Predictions of a model fitted to DFT for real and hypothetical materials (not simulated directly)

When amorphous Al₂O₃ with a crystalline PdHf overlayer is calculated with ML-DFT (r2SCAN) (remark: a learned potential made the glass), the unrelaxed work of adhesion is 3.5 J/m².

When amorphous ZrO₂ with a largely disordered Al₃Ru overlayer, interfacial oxygen 4.5 nm⁻² is calculated with ML-DFT (r2SCAN) (remark: a learned potential made the glass), the unrelaxed work of adhesion is 3.7 J/m².

When CaMg on amorphous HfO2 with 7 O/nm² between them is calculated with ML-DFT (r2SCAN) (remark: a learned potential made the glass), the unrelaxed work of adhesion is 3.3 J/m².

We ran ML-DFT (r2SCAN) on largely disordered AgMg on amorphous ZrO2 (remark: a learned potential made the glass) and found that its unrelaxed work of adhesion is 2.4 J/m².

We ran ML-DFT (r2SCAN) on amorphous HfO₂ with a crystalline RhW overlayer (remark: a learned potential made the glass) and found that its unrelaxed work of adhesion is 2.6 J/m².

When amorphous Al₂O₃ with a Sb₃Hf overlayer is calculated with ML-DFT (r2SCAN) (remark: a learned potential made the glass), the unrelaxed work of adhesion is 0.6 J/m².

We ran ML-DFT (r2SCAN) on crystalline W3TaC4 on amorphous HfSiO4 (remark: a learned potential made the glass) and found that its unrelaxed work of adhesion is 1.0 J/m².

We ran ML-DFT (r2SCAN) on crystalline Cd on amorphous ZrO2 with 7 O/nm² between them (remark: a learned potential made the glass) and found that its unrelaxed work of adhesion is 3.3 J/m².

We ran ML-DFT (r2SCAN) on Sn3Zn on amorphous HfO2 (remark: a learned potential made the glass) and found that its unrelaxed work of adhesion is 0.6 J/m².

When amorphous Al₂O₃ with a Ni₃Ca overlayer, interfacial oxygen 7 nm⁻² is calculated with ML-DFT (r2SCAN) (remark: a learned potential made the glass), the unrelaxed work of adhesion is 2.5 J/m².

When amorphous ZrO₂ with a crystalline Hf₃TiC₄ overlayer, interfacial oxygen 2 nm⁻² is calculated with ML-DFT (r2SCAN) (remark: a learned potential made the glass), the unrelaxed work of adhesion is 4.6 J/m².

We ran ML-DFT (r2SCAN) on amorphous Al₂O₃ with a TiSi₃ overlayer, interfacial oxygen 4.5 nm⁻² (remark: a learned potential made the glass) and found that its unrelaxed work of adhesion is 2.4 J/m².

When amorphous Al₂O₃ with a Ba₃Sr overlayer is calculated with ML-DFT (r2SCAN) (remark: a learned potential made the glass), the unrelaxed work of adhesion is 2.5 J/m².

We ran ML-DFT (r2SCAN) on crystalline Ir3TaN4 on amorphous Al2O3 (remark: a learned potential made the glass) and found that its unrelaxed work of adhesion is 1.4 J/m².

When amorphous HfO₂ with a crystalline Pd overlayer is calculated with ML-DFT (r2SCAN) (remark: a learned potential made the glass), the unrelaxed work of adhesion is 1.1 J/m².

When amorphous ZrO₂ with a FeAg overlayer is calculated with ML-DFT (r2SCAN) (remark: a learned potential made the glass), the unrelaxed work of adhesion is 0.5 J/m².